Machine-learning estimates, not calculations

We ran surrogate r²SCAN+rVV10 on the hexagonal NbSe₂(0001)/tetragonal Sm₂O₂Te(101) interface (remark: this method failed a lab check: work of separation) and found that its separation work is 0.8 J/m^2. We ran surrogate r²SCAN+rVV10 on Pm-3m TbHg(100) on I-4 Cu2ZnSnS4(100) (remark: this method failed a lab check: work of separation) and found that its separation work is 3.4 J/m^2. When Pm-3m ZrIr3(111) on C2/m NbTe2(10-1) is calculated with surrogate r²SCAN+rVV10, the separation work is 1.8 J/m^2. We ran surrogate r²SCAN+rVV10 on I-4 Ni3P(100) on Pm-3m Na3OCl(100) (remark: this method failed a lab check: work of separation) and found that its separation work is 1.8 J/m^2.